Output of a DFT surrogate for materials that may not exist (not first-principles results)

| Crystal | Symmetry | Method | Bulk modulus [GPa] |
|---|---|---|---|
| MoNi₂Pt | Pnma | ML-r2SCAN meta-GGA | 261 |